Estimated by a model fitted to DFT

formula  functional  remark  work per unit area to separate the interface into two free surfaces [J m⁻²]
BaB2Se6(001) with a Cu6Sn5(110) overlayer  ML-r2SCAN+rVV10  this method failed a lab check: work of separation  0.51
Cu(111) with a LiZn(111) overlayer  ML-r2SCAN+rVV10  -  2.12